These calculated values have been blurred a little, so none is exact.

In the approximate r2SCAN description of Ag migration by the interstitial mechanism in Y2O3 (Ia-3, bixbyite, charge +1), the E_m (3D) is 0.83 eV.
With the approximate PBE0 functional, the ε(+1/0) − E_v for an Y substitutional on Al in alpha-Al2O3 (R-3c) works out to 0.86 eV.
If you need the E_c − ε(+1/0) for a defect pair of a Li substitutional on Zn and antisite Zn on the Ga sublattice in InGaZnO4 (P2/m, atomically ordered alloy), approximate HSE06 gives about 3.3 eV.
System: Br migration by the interstitial mechanism in In2O3 (Ia-3, bixbyite, charge +1); functional: approximate r2SCAN; E_m (3D): 0.90 eV.
In the approximate HSE06 description of a defect pair of an As substitutional on Si and a B substitutional on Si in α-quartz SiO2 (P3_221) (remark: the host may rearrange around As_Si–B_Si(-2)), the metastable E_c − ε(-1/-2) is about 2.86 eV.
We report the approximate r2SCAN impurity energy difference (In0.5Al0.5P bulk minus In0.5Ga0.5P bulk) for Sn replacing Al, Ga or In at the interface of In0.5Al0.5P grown on (001) In0.5Ga0.5P (areal density 1.55 × 10¹⁴ cm⁻²) as 0.1 eV.
Density functional theory with approximate HSE06 puts the segregation energy from bulk GaAs for Se_As at the AlAs/GaAs(001) interface (areal density 1.56 × 10¹⁴ cm⁻²) at -0.14 eV.
The ΔΦ_Bn obtained with approximate r²SCAN (VASP, relaxed, k points: 4) for an atom of arsenic inserted among 3 Ti, 2 Ge and 2 Si neighbours in a void of the amorphous Ti0.50(Si,Ge)0.50 contact film on Si0.5Ge0.5 (sample no. 17, site no. 3) is about 0.10 eV.
For Cl on O's site next to Mg on Ga's site in β-Ga2O3 (C2/m), we find the approximate HSE06 binding energy of the complex (energy cost of separating the pair) for neutral defects to be 4.46 eV.
The entry for interstitial chlorine at the interface of Si0.5Ge0.5 grown on (001)-oriented germanium (areal density 1.55 × 10¹⁴ cm⁻²) (remark: the alloy is an ordered stand-in) records the approximate HSE06 segregation energy from bulk Si0.5Ge0.5 as -0.02 eV.
